Surrogate-model predictions for known or invented materials (not calculations)

crystal; space group; case; theory; remark; result
amorphous Hf68C32 oxide; -; -; ML-r2SCAN with HSE06's shift; "a learned potential made the glass; this method failed a lab check"; estimated E_Tauc 5.42 eV
BiO(NO₃) (bismuthyl nitrate); P2₁/c, monoclinic; -; ML-DFT-r2SCAN; -; average lattice thermal conductivity κL at room temperature without isotope scattering (Boltzmann transport equation, r2SCAN) 1.05 W/(m·K)
amorphous Si₀.₇₂Ti₀.₂₈O₁.₁₁N₀.₆; -; -; ML-r2SCAN+rVV10; a learned potential made the glass; elastic modulus (E) 124 GPa
LiBa₂B₅O₁₀; P2₁/m, monoclinic; -; ML-PBE0; -; ε_inf 2.69
AgInS₂ (silver indium sulfide); I4̄2d, tetragonal; paired Ag-on-In and In-on-Ag antisites, charge: 0; ML-DFT-r2SCAN; -; formation energy of a close antisite pair 1.21 eV
amorphous SiO₂/HfO₂ with a mixed-oxide dipole layer (50% Ge, 50% Zr, 10.9×10¹⁴ cations/cm²); -; -; ML-DFT-r2SCAN; "a learned potential made the glass; this method failed a lab check; the HfO2 is largely crystalline"; Vt shift -0.083 V
Be₃IrO₆; P2₁/c, monoclinic; (101̄) facet, from the bulk band edges; ML-DFT-HSE06; -; IP 7.96 eV
ordered HgTe₀.₈S₀.₂; P3m1, trigonal; (112̄1) facet; ML-r2SCAN+rVV10; -; surface energy per unit area 0.26 J/m²
F4̄3m ZnS (110)/F4̄3m BeTe (110); -; -; ML-r2SCAN+rVV10 with HSE06 band edges; -; valence band offset Ev(film) − Ev(substrate) -1.55 eV
Cu₂Se (copper(I) selenide); P3̄m1, trigonal; (0001) facet; ML-DFT-r2SCAN; -; surface energy per unit area 0.10 J/m²
interface between Tl (0001) and BaSO₄ (001) (baryte type); -; -; ML-r2SCAN+rVV10; this method failed a lab check; work of separation (WoS) 0.30 J/m²
CaGe(BO3)2; R-3; -; ML-DFT-r2SCAN; without LO-TO splitting; highest optical phonon frequency at Γ 1250 cm-1
amorphous Hf₀.₅₆Te₀.₄₄O₁.₀₈N₀.₆₁; -; -; ML-r2SCAN with HSE06's shift; "a learned potential made the glass; this method failed a lab check"; estimated E_Tauc 2.96 eV
La₂Ni₃Ir; R3̄m, rhombohedral; -; ML-r2SCANh; -; estimated VBM–CBM gap 0.00 eV
R3̄m Sb₂Te₃ (0001) on Pnnm InS (010); -; -; ML-r2SCAN+rVV10; this method failed a lab check; work of interfacial separation 0.26 J/m²
PdZn8; I4/mmm; (211) surface; ML-r2SCAN+rVV10; -; electron work function 4.39 eV
Sr₂Pd₃Sn; R3̄m, rhombohedral; -; ML-DFT-r2SCAN; -; E_f -0.70 eV atom⁻¹
amorphous C₇₅B₂₅; -; -; ML-DFT-r2SCAN; a learned potential made the glass; density 4.45 g/cc
La₂Cu₇Ga₃; P2/m, monoclinic; -; ML-DFT-r2SCAN; -; estimated VBM–CBM gap 0.00 eV
Ga14Si3Te20S4; I41/amd; N on Te's site; ML-DFT-HSE06; further charges may be stable; (1-/0) level relative to the valence band maximum 0.22 eV
R-3m Ti5Al2C3(0001) on P63mc InN(11-20); -; -; ML-r2SCAN+rVV10; this method failed a lab check; work of interfacial separation 4.24 J/m²
CH₃KO₄S; P2₁/c, monoclinic; -; ML-r2SCAN+rVV10; -; B0 22.4 GPa
Co4BiP2; P63/mmc; -; ML-DFT-r2SCAN; -; modulus of rigidity (G) 74 GPa
amorphous Ta₂O₅–HfO₂–SiO₂ (31.6 mol% Ta₂O₅, 36.8 mol% HfO₂, 31.6 mol% SiO₂); -; -; ML-r2SCAN with HSE06's shift; "a learned potential made the glass; this method failed a lab check"; estimated E_Tauc 4.97 eV